Approximate values: calculated results with some random noise added.

Within the approximate r²SCAN approximation, the metastable (-/2-) double acceptor level above the valence band for the Hf–Cl complex (Hf_Al–Cl_O) in α-alumina (remark: the host may rearrange around Cl_O–Hf_Al(-2)) takes the value about 7.42 eV.
[approximate r2SCAN+rVV10 with HSE06 band edges] The electron barrier from Lu₂O₃ into PrN for a PrN (100) [Fm3̄m]/Lu₂O₃ (100) [Ia3̄] stack (remark: 4f levels left out) is about -1.99 eV.
For a (202̄1) grain boundary in Ru with C substituted at the large-volume site, approximate r²SCAN gives the energy of segregation per defect as 1.1 eV.
Approximate HSE06 puts the (6+/4+) transition level above the valence band for the C–C complex (C_O–C_O) in bixbyite indium oxide (#206) (remark: C_O–C_O(+6) may not be converged; a level of C_O–C_O may be missing) at 0.17 eV.
Estimated (0 0 1) in-plane migration barrier for Hᵢ migration in TiO₂ (titanium dioxide) (#141, anatase, charge state +1) (approximate r²SCAN): 0.5 eV.
